{"formula": "Al3ZrMg2", "sg": "P63/mmc", "xc": "ML-r²SCAN", "Debye temperature [K]": 488}
{"formula": "LaRbS2", "sg": "R-3m", "xc": "ML-r²SCAN+rVV10", "Debye temperature [K]": 261}
{"formula": "Ba3Y2Zn4Ga10", "sg": "I4/m", "xc": "ML-r²SCAN", "Debye temperature [K]": 288}
{"formula": "Ca2U2TiAs4Rh3", "sg": "Pmmm", "xc": "ML-r²SCAN", "Debye temperature [K]": 298}
{"formula": "ZrN2O2", "sg": "P21/m", "xc": "ML-r²SCAN+rVV10", "Debye temperature [K]": 366}
{"formula": "MgMnLu2O6", "sg": "R-3", "xc": "ML-r²SCAN+U", "Debye temperature [K]": 491}
{"formula": "Zn2Ba6P", "sg": "P63/mmc", "xc": "ML-r²SCAN", "Debye temperature [K]": 107}
{"formula": "PtPdLa8", "sg": "P63/mmc", "xc": "ML-r²SCAN", "Debye temperature [K]": 145}
{"formula": "In2Ca3As4", "sg": "Pnnm", "xc": "ML-r²SCAN", "Debye temperature [K]": 292}
{"formula": "Ga3SbAs2", "sg": "P42/mmc", "xc": "ML-r²SCAN+rVV10", "Debye temperature [K]": 303}
{"formula": "Fe8Co21Ag2Pt6O6", "sg": "P-42m", "xc": "ML-r²SCAN+U", "Debye temperature [K]": 369}
{"formula": "Mn6Ge2P", "sg": "P-62m", "xc": "ML-r²SCAN", "Debye temperature [K]": 455}
{"formula": "ZnCu3Ca2", "sg": "Fmmm", "xc": "ML-r²SCAN", "Debye temperature [K]": 267}
{"formula": "Hg2ZrScB3", "sg": "P-3m1", "xc": "ML-r²SCAN", "Debye temperature [K]": 360}
{"formula": "Sc6K2Te9", "sg": "P-31m", "xc": "ML-r²SCAN+rVV10", "Debye temperature [K]": 228}
{"formula": "Cu7Mn5Sc", "sg": "Imm2", "xc": "ML-r²SCAN", "Debye temperature [K]": 383}
{"formula": "GaRh2Ca2Si3", "sg": "P-1", "xc": "ML-r²SCAN", "Debye temperature [K]": 409}
{"formula": "Ti7Si3", "sg": "Cmme", "xc": "ML-r²SCAN", "Debye temperature [K]": 522}
{"formula": "MnCoB3", "sg": "Cmcm", "xc": "ML-r²SCAN", "Debye temperature [K]": 855}
{"formula": "PrCsSe2", "sg": "Fm-3m", "xc": "ML-r²SCAN+rVV10", "Debye temperature [K]": 213}
{"formula": "Cr3Rb2Cl2F6", "sg": "P2", "xc": "ML-r²SCAN+U", "Debye temperature [K]": 255}
{"formula": "Al2MgSe28", "sg": "P1", "xc": "ML-r²SCAN", "Debye temperature [K]": 149}
{"formula": "PdV12Si3", "sg": "Pmmm", "xc": "ML-r²SCAN", "Debye temperature [K]": 553}
{"formula": "Sr2AgGe", "sg": "R3m", "xc": "ML-r²SCAN+rVV10", "Debye temperature [K]": 169}
{"formula": "SrMgZn", "sg": "P-6m2", "xc": "ML-r²SCAN", "Debye temperature [K]": 211}
{"formula": "Ba2RaO3", "sg": "Immm", "xc": "ML-r²SCAN", "Debye temperature [K]": 268}
{"formula": "SnGa3Zn2Ho3", "sg": "P63/mmc", "xc": "ML-r²SCAN", "Debye temperature [K]": 311}
{"formula": "V2MnNa2O7", "sg": "P42/mnm", "xc": "ML-r²SCAN+U", "Debye temperature [K]": 349}
{"formula": "AgTiHf2C", "sg": "P4/mmm", "xc": "ML-r²SCAN", "Debye temperature [K]": 416}
{"formula": "CuCs2Br4", "sg": "I41/a", "xc": "ML-r²SCAN+rVV10", "Debye temperature [K]": 120}
{"formula": "LaHfSi7Mo3", "sg": "P31m", "xc": "ML-r²SCAN", "Debye temperature [K]": 515}
{"formula": "Cu5GaO2", "sg": "R-3", "xc": "ML-r²SCAN+rVV10", "Debye temperature [K]": 283}